Compound; Space group; Functional; Volume [Å³/atom]
Zn2Au2Ag; #139; ML-r²SCAN; 16.2
FeTeO4Cl; P21; ML-r2SCAN+D4; 16.0